# Surrogate-model predictions

the P2/c zinc tungstate (110)/Fm3̄m cesium fluoride (100) interface was studied in ML-r2SCAN+rVV10 with HSE06 band edges, where its valence band offset ΔE_v (positive if lower in CsF) equals -0.49 eV. the Cmc2₁ strontium pyroniobate (010)/R3̄m strontium cyanamide (011̄2) interface was studied in ML-r2SCAN+rVV10 with HSE06 band edges, where its valence band offset ΔE_v (positive if lower in SrCN₂) equals -2.22 eV. Within ML-r2SCAN+rVV10 with HSE06 band edges, the Fm3̄m potassium iodide (110)/Fm3̄m scandium nitride (100) interface is found to have a valence band offset ΔE_v (positive if lower in ScN) of -2.09 eV. the I4̄2d silver aluminum selenide (101)/Fm3̄m barium selenide (100) interface was studied in ML-r2SCAN+rVV10 with HSE06 band edges, where its valence band offset ΔE_v (positive if lower in BaSe) equals 0.00 eV. the R3̄ CaMgC₂O₆ (101̄4)/Cmc2₁ Cs₂Se₃ (010) interface was studied in ML-r2SCAN+rVV10 with HSE06 band edges, where its valence band offset ΔE_v (positive if lower in Cs₂Se₃) equals -3.13 eV. Within ML-r2SCAN+rVV10 with HSE06 band edges, the P4₂/nmc zirconia (100)/I4/mmm strontium orthotitanate (001) interface is found to have a valence band offset ΔE_v (positive if lower in Sr₂TiO₄) of -0.20 eV. P4/nmm BiOBr(001) on I41/amd TiO2(101) was studied in ML-r2SCAN+rVV10 with HSE06 band edges, where its valence band offset ΔE_v (positive if lower in TiO₂) equals 0.57 eV. Within ML-r2SCAN+rVV10 with HSE06 band edges, Pnnm OsSb2(110) on Pm-3m TlCl(110) is found to have a valence band offset ΔE_v (positive if lower in TlCl) of 1.07 eV. Within ML-r2SCAN+rVV10 with HSE06 band edges, the P6₃mc lead iodide (0001) [4H polytype]/Fm3̄m lithium fluoride (100) interface is found to have a valence band offset ΔE_v (positive if lower in LiF) of 3.00 eV. the P3̄1m lithium hexafluorozirconate (101̄0)/P3₁21 tellurium (101̄0) interface was studied in ML-r2SCAN+rVV10 with HSE06 band edges, where its valence band offset ΔE_v (positive if lower in Te) equals -5.87 eV. Within ML-r2SCAN+rVV10 with HSE06 band edges, the R3̄m Ca₂Pt₃O₈ (0001)/P2₁2₁2₁ ZnO₂H₂ (101) interface is found to have a valence band offset ΔE_v (positive if lower in ZnO₂H₂) of 1.91 eV. Within ML-r2SCAN+rVV10 with HSE06 band edges, the F4̄3m boron nitride (110)/Pm3̄m barium zirconate (110) interface is found to have a valence band offset ΔE_v (positive if lower in BaZrO₃) of 1.31 eV.